Estimates, from a fitted model

Columns: ML-estimated band gap [eV]; ML-estimated Debye temperature [K]
CaNi3Ti4O12 | 2.25 658
Cd3N2 | 0.41 279
Y1.7Ga0.3O3 | 5.55 492
Li2PtS3 | 1.47 281
NbS3Tl | 0.87 205
KN2P | 5.48 606
Nb2S2O11 | 3.64 413
Na3PSe11Ta2 | 1.67 161
La2NbO6Rb | 4.28 327
Ag2BeCd3GeTe7 | 0.93 172
La0.8ScIn0.2O3 | 5.30 515
AgBiBr4 | 2.42 117
Sr2.25Ca0.75N0.92O0.06Sb | 1.22 306
Ce2Li2Mg2S11V2 | 1.23 294
Mg0.05Zn0.95Se | 2.74 273
LiCdPS4 | 3.31 262
Ag2FeS4Si | 2.14 251
Cs3S8Sb2Y | 2.25 167
Al3SbTe3 (space group I4132) | 1.52 216
Pb3P2S6.8Se1.2 | 2.10 183
CaCoO4Sn | 2.82 471
Ba2O3 | 3.51 274
As2Eu2Sr | 0.86 225
Ca0.999Eu0.001MgSn2O6 | 4.36 526